Estimates for ideal, clean interfaces

With surrogate r2SCAN+rVV10, we obtain for P6_3/mmc Cr2AlC (0001)/P4/nmm LaCuOSe (101) (remark: this method failed a lab check: work of separation) a work of separation of 2.21 J/m².
Calculations on Pt3Sn (111) on baddeleyite-structured ZrO2 (001) with surrogate r2SCAN+rVV10 (remark: this method failed a lab check: a work of adhesion's change between two substrates) yield a work of separation of 1.16 J/m².
Calculations on P6_3/mmc PtSb (10-11)/Pnma CaSnO3 (010) with surrogate r2SCAN+rVV10 (remark: this method failed a lab check: work of separation) yield a work of separation of 1.21 J/m².
With surrogate r2SCAN+rVV10, we obtain for P63/mmc Na3P(0001) on P-3m1 MgO2H2(0001) a work of separation of 0.58 J/m².
Calculations on Fm-3m TmN (100)/P-3m1 La2O2Se (01-11) with surrogate r2SCAN+rVV10 yield a work of separation of 0.81 J/m².
With surrogate r2SCAN+rVV10, we obtain for Im-3m Li (111)/Fm-3m Pt (100) a work of separation of 4.13 J/m².
Calculations on I41/amd YSi2(101) on P-3m1 AgScSe2(10-14) with surrogate r2SCAN+rVV10 (remark: this method failed a lab check: work of separation) yield a work of separation of 1.53 J/m².
With surrogate r2SCAN+rVV10, we obtain for P3_121 Te (10-10)/Imma Zn2SnO4 (010) [spinel (110)] a work of separation of 0.73 J/m².
With surrogate r2SCAN+rVV10, we obtain for P-3m1 SnS2 (0001)/Pnnm RuSb2 (110) a work of separation of 0.32 J/m².
With surrogate r2SCAN+rVV10, we obtain for P6_3/mcm Hf5Ge3 (10-10)/P6_3/mmc Be (10-10) a work of separation of 3.62 J/m².
With surrogate r2SCAN+rVV10, we obtain for Fm-3m LaS (100)/F-43m NbRuSb (100) (remark: this method failed a lab check: work of separation) a work of separation of 1.94 J/m².
With surrogate r2SCAN+rVV10, we obtain for P6_322 BaAl2O4 (0001)/F-43m GaSb (100) a work of separation of 0.81 J/m².
Calculations on Pnnm CrB4(101) on Pm-3m LaMg(110) with surrogate r2SCAN+rVV10 yield a work of separation of 3.06 J/m².
With surrogate r2SCAN+rVV10, we obtain for Cmcm Pd3S (110)/Pm-3m HfRu (110) a work of separation of 3.73 J/m².
With surrogate r2SCAN+rVV10, we obtain for Pm-3m TmTl (100)/Fm-3m DyH2 (111) a work of separation of 1.8 J/m².
Calculations on P6_3/mmc NiAs (10-10)/I4/mmm MoSi2 (001) with surrogate r2SCAN+rVV10 yield a work of separation of 1.81 J/m².
Calculations on Fm-3m Au (110)/P4/nmm AgLaOS (102) with surrogate r2SCAN+rVV10 (remark: this method failed a lab check: work of separation) yield a work of separation of 1.35 J/m².
Calculations on F-43m GaP (110)/I-42m Cu2ZnGeSe4 (001) with surrogate r2SCAN+rVV10 yield a work of separation of 0.59 J/m².
With surrogate r2SCAN+rVV10, we obtain for P-3m1 Sb2Te(0001) on P-3m1 PtSe2(0001) a work of separation of 0.33 J/m².
Calculations on P-3m1 Ag2F (10-10)/P-3m1 PdTe2 (0001) with surrogate r2SCAN+rVV10 yield a work of separation of 0.89 J/m².
Calculations on I4/mmm HfH2(101) on P63/mmc CaIn2P2(0001) with surrogate r2SCAN+rVV10 (remark: this method failed a lab check: work of separation) yield a work of separation of 1.63 J/m².
With surrogate r2SCAN+rVV10, we obtain for I4/mcm Fe2B (001)/P-3m1 Pd3P2S8 (0001) (remark: this method failed a lab check: work of separation) a work of separation of 1.05 J/m².
Calculations on F-43m CdS(100) on P21/m TiS3(001) with surrogate r2SCAN+rVV10 yield a work of separation of 0.28 J/m².
With surrogate r2SCAN+rVV10, we obtain for I4/mcm Zr2Ni (110)/Pm-3m LaZn (110) a work of separation of 2.46 J/m².
Calculations on Pm-3m RuAl (100)/P-42_1m BaS3 (100) with surrogate r2SCAN+rVV10 (remark: this method failed a lab check: work of separation) yield a work of separation of 3.51 J/m².
With surrogate r2SCAN+rVV10, we obtain for P3_112 V6C5 (0001)/P6_3/mmc AlTi4N3 (0001) a work of separation of 6.65 J/m².
Calculations on K (110) on B-terminated YB2 (0001) with surrogate r2SCAN+rVV10 (remark: this method has passed no lab check, and failed one on pairs that react) yield a work of separation of 1.93 J/m².
Calculations on Im-3m Mo (110)/Ibam Ti6Ge5 (110) with surrogate r2SCAN+rVV10 yield a work of separation of 4.31 J/m².
With surrogate r2SCAN+rVV10, we obtain for Y (0001) on TaN-terminated Ta2N (10−11) (remark: this method has passed no lab check, and failed one on pairs that react) a work of separation of 3.1 J/m².
With surrogate r2SCAN+rVV10, we obtain for Pm-3m YMg(100) on P-4m2 InGaP2(100) [zincblende (110)] (remark: this method failed a lab check: work of separation) a work of separation of 2.35 J/m².
With surrogate r2SCAN+rVV10, we obtain for P2/c YTaO4 (001)/Pm-3m Sr3BiN (100) a work of separation of 1.42 J/m².
Calculations on Fm-3m Th (100)/Pm-3n V3Sb (111) with surrogate r2SCAN+rVV10 yield a work of separation of 3.13 J/m².